Estimates for ideal, clean interfaces

{"formula": "Pm-3n Nb3Au(100) on Im-3m V(100)", "xc": "estimated r²SCAN+rVV10", "work of separation [J/m²]": 4.46}
{"formula": "Y2C(10-14) (R-3m)/GaGeTe(0001) (R-3m) stack", "xc": "estimated r²SCAN+rVV10", "remark": "this method failed a lab check: work of separation", "work of separation [J/m²]": 1.15}
{"formula": "FeAl6(111) (Cmcm)/MgV2O6(001) (C2/m) stack", "xc": "estimated r²SCAN+rVV10", "remark": "this method failed a lab check: work of separation", "work of separation [J/m²]": 1.64}
{"formula": "ScF3(110) (Pm-3m)/Pb3O4(100) (Pbam) stack", "xc": "estimated r²SCAN+rVV10", "work of separation [J/m²]": 0.8}